Estimates, from a fitted model

# ML-estimated bandgap [eV]; ML-estimated Debye temperature Θ_D [kelvin]; ML-estimated static dielectric constant; ML-estimated thermal conductivity λ [W/(m K)]
Mg2Si0.9Ga0.1 (Fm-3m): 0.82 540 21.2 4.00
PbTe0.55Dy0.175Se0.175S0.1: 0.34 160 60 0.92
Ag₀.₉₄Tl₀.₀₆BS₂: 2.87 230 9.4 0.89
GeSe0.75S0.25: 1.27 230 21.6 1.40
ordered P₀.₁₂₅As₀.₈₇₅Al (F4̄3m, #216): 2.12 400 10.1 26.6
KI₃: 1.71 97 7.0 0.58
Zn₀.₀₅Ba₀.₉₅ErAgS₃: 2.52 250 13.7 1.04
Sn₀.₈₆Cu₀.₁₄O₂: 3.06 490 12.8 12.3
Mn₁₀SnPb₃O₂₀: 1.48 400 23.0 1.88
Li₂Ge₀.₉Sn₀.₁O₃: 5.53 540 6.9 5.8
NaCeTe₂: 1.81 170 13.0 1.23
K₄Sb₂S₁₁: 2.29 200 9.1 1.13
CsLi₂Sb: 1.40 190 12.7 1.79
Ba₂Nd₂O₅: 4.46 320 25.8 1.38
LiIn(ClO₃)₄: 6.25 250 6.7 1.39
Ag₂GeSe₁.₃₉S₁.₆₁: 1.57 180 11.1 0.221
Cu₀.₉Ag₀.₁In₅S₈: 1.35 260 12.4 2.77
Ba₅In₄Te₄Se₇: 1.84 170 12.0 0.56
Si₀.₇Ge₀.₃O₂: 7.32 500 5.0 5.2
Bi₂MnCoO₆: 1.29 310 28.8 1.89
CsEu₂Br₅: 3.17 140 6.7 0.72
NaLa₃Ta₄O₁₅: 4.19 400 41.3 1.52
TlHgBr3: 2.84 100 21.2 0.271
Sb₃BrO₄: 2.90 210 15.8 1.50
Li₂In₃AgSe₆: 1.82 200 9.9 1.36
Cu₂Sn₀.₂₄Ge₀.₇₆Se₃ (Cc, #9): 0.87 250 15.0 1.51
Sr₃Pr₂(PS₄)₄: 3.20 260 10.8 0.95
BaSbO2I: 3.29 180 12.1 1.14
Mg₀.₉₆Zn₀.₀₄H₂₂SO₁₅ (P1̄, #2): 6.80 390 5.2 1.38
Li₂Mn₂CdSnSe₆: 1.79 210 10.8 1.17
La₂Tb₄Ba₃O₁₂: 4.77 360 24.1 1.53
Rb₂S₄SiZn: 3.99 200 7.4 0.95